ML-HSE06 hybrid DFT predicts that Rb2Li2HfHgS5 in #2 has a predicted VBM–CBM gap of 2.76 eV.
ML-r2SCAN meta-GGA gives the (010) surface of Mn5Zn in Cmmm a surface energy γ of 1.63 J m⁻².
ML-r2SCAN meta-GGA gives Mg2Ti3VN6 in #13 a formation energy from the elements of -1.61 eV per atom.
ML-r²SCAN+rVV10 predicts that K3ScBr6 in #163 has an incompressibility of 15.9 GPa.
ML-r2SCAN meta-GGA gives the Y2PtIn3(20-21) surface in #191 a surface energy γ of 1.03 J m⁻².
ML-r²SCAN+rVV10 with HSE06 band edges gives the monolayer MoSi2N4/Ti2CCl2 interface (remark: this method failed a lab check) an E_c − E_F at the interface of 1.36 eV.
ML-r²SCAN with hybrid band edges gives amorphous Hf0.6Ta0.4O2.2 on InGaP2 (remark: a learned potential made the glass; this method failed a lab check) an electron tunneling barrier of 1.63 eV.
ML-r2SCAN meta-GGA gives CsRbAuI6 in #8 an effective mass of electrons of 0.55 m₀.
ML-r²SCAN+U gives NiMnO(BO3) in #7 an effective mass of electrons of 3.6 m₀.
ML-r2SCAN meta-GGA gives CaHfIr in P4/nmm a shear modulus G of 19.7 GPa.
ML-r2SCAN meta-GGA gives a-Si–La–O–N (24.8 at.% Si, 18 at.% La, 18.3 at.% O and 38.9 at.% N) (remark: a learned potential made the glass) a low-frequency dielectric constant of 17.4.
ML-r²SCAN+rVV10 predicts that a-Ta23.6Pb6.4Al1.9O68.2 (remark: a learned potential made the glass) has an energy of formation from the elements of -2.83 eV per atom.
ML-r²SCANh gives Hg5Zn7O12 in #4 (remark: without LO-TO splitting) a highest-frequency Γ mode without LO–TO splitting of 663 cm⁻¹.
ML-r²SCAN+rVV10 with HSE06 band edges predicts that monolayer ZrS3 on Cu(100) (remark: this method failed a lab check) has an E_c − E_F at the interface of 0.25 eV.
ML-r²SCAN+rVV10 predicts that ordered MgAl2Te3.5Se0.5 in #125 has an incompressibility of 28.8 GPa.
ML-PBEsol+SOC gives ScIr3B2 in #191 an electrical resistivity at 300 K of 51 uOhm cm.
ML-r2SCAN meta-GGA predicts that amorphous WAl alloy (atomic ratio W:Al = 69:31) (remark: a learned potential made the glass; the modulus is about 15% above a fully relaxed glass's) has a Young's modulus (Y) of 206 GPa.
an ML model of the study of a defect (r²SCAN, against HSE06's band edges) gives Mg(Bi) in alpha-BiTaO4 (remark: further charges may be stable) a defect formation energy (DFE) with E_F at the center of the band gap, under defect-favoring growth conditions of 1.05 eV.
ML-r2SCAN meta-GGA predicts that Hf5Pd6Al in #65 has a predicted VBM–CBM gap of 0.00 eV.
ML-r²SCAN+rVV10 predicts that neutral V(Te) in Th5SbTe4 in #123 (Te-rich) has a formation energy E_f of 3.74 eV.
ML-r²SCAN+rVV10 predicts that In2Mo3O12 in #164 has an effective mass of electrons of 6.5 m₀.
ML-HSE06+D3 predicts that NaSc(TeO3)2 in R3 has a predicted VBM–CBM gap of 4.46 eV.
ML-r²SCAN with HSE06's shift gives amorphous Mo56Ni40Zr4 oxynitride with 28% N (remark: a learned potential made the glass; this method failed a lab check) a predicted band gap energy by the Tauc method of 3.13 eV.
ML-r2SCAN meta-GGA gives a TaPt3 contact on silicon(001) an interfacial energy σ of 0.21 J m⁻².